Surrogate-model predictions for known or invented materials

At the ML-r2SCAN meta-GGA level, Mn$_6$WGe [Amm2] shows an interband ε2 (1.25 eV) of 33.6.

At the ML-r2SCAN+rVV10 level, Fd-3m PrPt2(111) on P4/nmm BaHfN2(001) shows a shortest distance across of 2.25 Å.